crystal  symmetry  case  functional  result
V2Te9  C2/c  (110) surface  ML-r²SCAN+rVV10  estimated electronic band gap of the surface 0.49 eV
Ca2Ni9Sc  R-3m  -  ML-r2SCAN  A^U 0.191
GeRh2Sc3  P4/mmm  -  ML-r2SCAN  mean imaginary part of the interband dielectric function from 800 to 2500 nm 40.4
AgCaF6In  P4_2nm  -  ML-r2SCAN  DFT+SOC formation energy -2.87 eV atom⁻¹